Approximate values: calculated results with some random noise added.

[approximate r²SCAN+rVV10 with HSE06 band edges] The barrier height for holes going from ZrSeS to MoSSe for 1L-MoSSe/1L-ZrSeS (remark: this method failed a lab check: barrier for holes) is -1.35 eV.
Q: What is the approximate r²SCAN+rVV10 with HSE06 band edges barrier height for holes going from BiBrTe to PtS₂ for 1L-PtS₂/1L-BiBrTe (remark: this method failed a lab check: barrier for holes)? A: 0.99 eV.
With exchange and correlation described by approximate r²SCAN+rVV10 with HSE06 band edges, the barrier height for holes going from MoSeS to TiNBr for 1L-TiNBr/1L-MoSeS (remark: this method failed a lab check: barrier for holes) is 0.56 eV.
The table lists the approximate r²SCAN+rVV10 with HSE06 band edges barrier height for holes going from PtTe₂ to In₂Se₃-oct for 1L-In2Se3-oct/1L-PtTe₂ (remark: unreliable, as it has next to no gap; this method failed a lab check: barrier for holes) as 2.1 eV.
Note on GaS on Mo0.75W0.25Se2 (remark: this method failed a lab check: barrier for holes): barrier height for holes going from Mo₀.₇₅W₀.₂₅Se₂ to GaS with approximate r²SCAN+rVV10 with HSE06 band edges is about 1.55 eV.
